barium calcium tantalum oxide (BaCaTa2O7) in Immm, No. 71 by ML-r2SCAN meta-GGA -> effective mass of holes 2.48 m₀
film of KMgF3(100) on Cu2ZnSnSe4(100) by ML-r2SCAN+rVV10 with HSE06 band edges -> valence band offset ΔEv (positive if lower in Cu2ZnSnSe4) -3.20 eV